At the ML-r²SCAN level, Ca₂MgSn [P4/mmm, tetragonal] shows a root mean square (RMS) electron velocity on the Fermi surface of 6.66 ×10⁵ m/s.
According to ML-r²SCAN+rVV10 with HSE06 band edges, orthorhombic Ba₂PdF₆(100) on cubic YNiSb(110) has a barrier height for electrons going from YNiSb to Ba₂PdF₆ of 0.60 eV.
According to ML-r²SCAN, MgSc₁₀GaNiPb₃ [F4̄3m, cubic] has an interband part of Im ε(ω) at a photon energy of 1 eV of 30.6.
According to ML-r²SCAN+U+rVV10, iron(III) oxide bromide [Pmmn, orthorhombic] has an average phonon frequency of 259 cm-1.
At the ML-r²SCAN+rVV10 level, amorphous Si56In22Te22 oxide (remark: a learned potential made the glass) shows an average bond distance of 1.832 Å.
According to ML-r²SCAN, LaScNi₄ [F4̄3m, cubic] has a reflectivity (633 nm) of 59.9 %.
At the ML-r²SCAN level, SrSc₅V₃Ga [P6₃mc, hexagonal] shows a second-order elastic constant C13 of 32 GPa.
According to ML-r²SCAN, AgIn₂F₇ [R3̄m, rhombohedral] has a hole–LO-phonon Fröhlich coupling α_h of 18.1.
At the ML-r²SCAN level, BaPt₃Te₄ [P3̄m1, trigonal] shows an average volume per atom of 28.8 Å³/atom.
According to ML-r²SCAN, Sc₁₂HfAl₃ [Pmc2₁, orthorhombic] has a lowest Drude plasma frequency of 1.21 eV.
According to ML-r²SCAN, La₂Pd₃AlSn₄ [P4̄m2, tetragonal] has a free-carrier plasma energy without interband screening of 4.15 eV.
At the ML-r²SCAN+U shifted to the HSE06 gap level, MnGeF₆ [Fm3̄m, cubic] shows a predicted absorption onset relative to the band gap of 0.878 eV.